# Neural-network predictions for real and hypothetical materials (not calculations)

At the ML-r²SCAN+rVV10 with HSE06 band edges level, a substitutional Cr impurity at the Zn site (Cr_Zn) in orthorhombic HgZnSe2 in Pna21 (remark: further charges may be stable) shows a (+/0) defect level above the top of the valence band of 0.7 eV.